- CoAl(110) on TiO2(110) (rutile structure): ML-r2SCAN+rVV10 (remark: this method failed a lab check) interface separation energy 1.44 J/m2
- MnGa3O6 in P1: ML-r2SCAN+U hole effective mass 6.3 m_0